A fitted model's guesses for real and hypothetical materials.

Crystal; Space group; System; Method; Remark; Result
interface between Y5Si3 and c-BN(110); -; -; ML-r2SCAN with HSE06 band edges; this method failed a lab check; barrier height ΦBn 2.49 eV
Na5InS4; No. 11; -; ML-r2SCAN; -; isotopically pure average lattice thermal conductivity at 300 K (r2SCAN, BTE) 0.88 W/mK
ZnScSbTe; No. 160; at 300 K; ML-r2SCAN+rVV10; -; isotopically pure lattice thermal conductivity 4.7 W/mK
Cu2As2SeSr3; No. 5; iodine-on-selenium substitution (I_{Se}), in the growth that favours it most; ML-r2SCAN with HSE06 band edges; further charges may be stable; defect formation energy E^f for a mid-gap Fermi level 1.15 eV
LiRhAl; No. 187; -; ML-r2SCAN; -; modulus of elasticity in shear 46.4 GPa
Ca2Ti2Si3S9; No. 186; -; an ML model of a calculation of effective masses (r2SCAN on HSE06+D3's structure, without spin-orbit coupling); -; average effective mass of holes 2.31 m_e
Hf2InP; No. 194; -; ML-r2SCAN+rVV10; -; estimated bandgap 0.00 eV
SrMgPdAg; No. 160; -; ML-r2SCAN; -; intraband plasma frequency 5.24 eV
YCu5(10-10) (P6/mmm) deposited on MgSb2O6(001) (P4_2/mnm), fit 2; -; -; ML-r2SCAN+rVV10 with HSE06 band edges; this method failed a lab check; barrier height ΦBn 0.09 eV
GaGe2AsTe6; No. 146; tellurium vacancy (V_{Te}); ML-r2SCAN+rVV10 with HSE06 band edges; further charges may be stable; E(0/1−) - E_VBM 0.54 eV
ScPO3; No. 160; -; ML-r2SCAN; -; static εr 8.2
NiIrGa2; No. 123; -; ML-r2SCAN; -; heat of formation -0.36 eV atom⁻¹
KCaLaTi2ReO9; C2; -; ML-r2SCAN+U; -; estimated bandgap 0.62 eV
Sc24RuW7N48; No. 8; neutral nitrogen vacancy (V_{N}), N-rich; ML-r2SCAN; -; formation energy -0.47 eV
GaPH4; No. 9; (010)-oriented surface; ML-r2SCAN+rVV10; -; ionisation energy 6.16 eV
La3Zr2O8Cl; No. 15; lanthanum vacancy diffusion, ion charge: 3, path: the easiest; ML-r2SCAN on a learned potential's paths; -; migration energy barrier 2.42 eV
TcW2Nb6; No. 21; (100)-oriented surface; ML-r2SCAN; -; workfunction 4.51 eV
Li4CuMg3(PO4)4; No. 6; -; ML-r2SCAN+U; without LO-TO splitting; highest phonon wavenumber at q = 0 (without LO–TO splitting) 1151 cm^-1
CuZn2O3; No. 6; (001)-oriented surface, from the bulk band edges; ML-r2SCAN; -; ionisation energy 5.24 eV
Y2Cu2In; Cmmm; -; ML-r2SCAN; -; resistivity ρ at 300 K 33.9 μΩ-cm
CuGeSiO5; P21/c; -; ML-r2SCAN+U+rVV10; -; bulk modulus B0 93 GPa
TcP3(100) (Pnma)/CuGaSe2(101) (I-42d) heterointerface; -; -; ML-r2SCAN+rVV10 with HSE06 band edges; -; VBM of TcP3 relative to CuGaSe2 0.12 eV
crystalline Ni3Al in contact with a-ZrO2; -; -; ML-r2SCAN; "a learned potential made the glass; this method failed a lab check"; effective gate work function φm,eff 4.25 eV
Na2ZnAg2O3; No. 9; -; an ML model of an optimally tuned hybrid with spin-orbit coupling; -; estimated bandgap 2.83 eV
ScCl15Br48; Cm; -; ML-HSE06+D3; -; estimated bandgap 2.74 eV
lithium orthotantalate (Li3TaO4); No. 15; cobalt-on-tantalum substitution (Co_{Ta}); ML-r2SCAN with HSE06 band edges; further charges may be stable; E(0/1−) - E_VBM 1.93 eV
In0.75Al0.25P/GaAs0.125P0.875 on GaAs(001); -; -; ML-HSE06 with spin–orbit coupling; this method failed a lab check; CBM of GaAs0.125P0.875 relative to In0.75Al0.25P -0.12 eV
RbNa2NpO5; No. 71; -; ML-HSE06; -; estimated bandgap 3.02 eV
Bi(0001) on SrO(001) (rock salt structure); -; -; ML-r2SCAN+rVV10; this method failed a lab check; W_sep 0.36 J m⁻²
InP/Al0.5Ga0.5As0.625Sb0.375 on InP(110); -; -; ML-HSE06 with spin–orbit coupling; this method failed a lab check; CBM of Al0.5Ga0.5As0.625Sb0.375 relative to InP 0.53 eV
Al4GeO8; No. 115; (101)-oriented surface; ML-r2SCAN; -; E_surf 1.52 J m⁻²
ordered Hg0.5Cd0.5Te; No. 115; indium-on-cadmium substitution (In_{Cd}); ML-DD-RSH-CAM; further charges may be stable; E(1+/0) - E_VBM 0.93 eV